Estimated by a model fitted to DFT

1. ZB InP, Cd dopant on an In site next to an As dopant on a P site: estimated HSE06 hybrid DFT E_bind for E_F at the VBM (energy cost of separating the pair) 0.2 eV
2. diamond cubic Si in Fd-3m, cubic, vanadium interstitial defect next to a Mn interstitial defect: ML-HSE06 hybrid DFT E_bind for Mn_i (q = 0) + vanadium_i (q = 0) ⇌ (Mn_i–vanadium_i) (q = 0) (energy cost of separating the pair) 1.29 eV
3. 3C-SiC in F-43m, Be on Si's site next to S on C's site: ML-HSE06 hybrid DFT E_bind for Be_Si (q = -2) + S_C (q = +2) ⇌ (Be_Si–S_C) (q = 0) (energy cost of separating the pair) 3.14 eV
4. hexagonal La2O3, Si dopant on a La site next to an Al dopant on a La site: surrogate HSE06 hybrid DFT E_bind for Al_La (q = +1) + Si_La (q = +1) ⇌ (Al_La–Si_La) (q = +2) (energy cost of separating the pair) 0.28 eV
5. ZrO2 in P42/nmc, C migration by the interstitial mechanism, tetragonal, charge +4: ML-r2SCAN meta-GGA migration barrier 1.33 eV
6. cubic TiN in Fm-3m, cubic, Ti-vacancy-assisted migration of Ti-site O, rock-salt: surrogate r2SCAN meta-GGA migration barrier 3.35 eV
7. wurtzite GaN in P63mc, hexagonal, Zr dopant on a Ga site next to an As dopant on a N site: surrogate HSE06 hybrid DFT E_bind for As_N (q = 0) + Zr_Ga (q = +1) ⇌ (As_N–Zr_Ga) (q = +1) (energy cost of separating the pair) -0.14 eV
8. hexagonal BeO in P63mc, hexagonal, O-vacancy-assisted migration of O-site I, wurtzite, q = +1: ML-predicted r2SCAN meta-GGA migration barrier 5.15 eV
9. cubic AlAs in F-43m, cubic, interstitial Pd (Pd_i) diffusion, zinc-blende, q = 0: ML-predicted HSE06 hybrid DFT migration barrier 0.39 eV
10. orthorhombic Si2N2O in Cmc21, orthorhombic, Cu interstitial defect next to a S dopant on a N site: estimated HSE06 hybrid DFT E_bind for S_N (q = +1) + Cu_i (q = +1) ⇌ (S_N–Cu_i) (q = +2) (energy cost of separating the pair) -0.68 eV
11. zinc-blende GaP in F-43m, La on Ga's site next to Sc on Ga's site: surrogate HSE06 hybrid DFT E_bind for neutral defects (energy cost of separating the pair) 0.01 eV
12. w-AlN, Cl dopant on a N site next to a C dopant on a N site: estimated HSE06 hybrid DFT E_bind for C_N (q = -1) + Cl_N (q = 0) ⇌ (C_N–Cl_N) (q = -1) (energy cost of separating the pair) 0.32 eV
13. wurtzite ZnO, Ta dopant on a Zn site next to a B dopant on a Zn site: surrogate HSE06 hybrid DFT (remark: shallow levels aren't counted) (4+/3+) level relative to the valence band maximum 1.44 eV
14. rutile TiO2 in P42/mnm, Be on Ti's site next to a vacancy of Ti: ML-predicted HSE06 hybrid DFT E_bind for neutral defects (energy cost of separating the pair) 0.87 eV
15. alpha-Al2O3 in R-3c, rhombohedral, C interstitial defect next to a F dopant on an O site: estimated HSE06 hybrid DFT E_bind for F_O (q = +1) + C_i (q = -1) ⇌ (F_O–C_i) (q = 0) (energy cost of separating the pair) 1.14 eV
16. C in Fd-3m, Ag on C's site next to interstitial Li: surrogate HSE06 hybrid DFT (remark: shallow levels aren't counted) (+/0) level relative to the valence band maximum 0.72 eV